{"formula": "junction between In0.4375Al0.375Ga0.1875As0.9375P0.0625 and In0.5625Al0.4375P on GaAs(001)", "xc": "ML-HSE06+SOC", "estimated energy gap of In0.4375Al0.375Ga0.1875As0.9375P0.0625 [eV]": 1.40}
{"formula": "LiBiS2", "sg": "R-3m, No. 166", "case": "hydrogen interstitial, in the growth regime where the defect forms most readily", "xc": "ML-r²SCAN with HSE06 band edges", "remark": "further charges may be stable", "ΔE_f(q = -1) with the Fermi energy at the VBM [eV]": 3.39}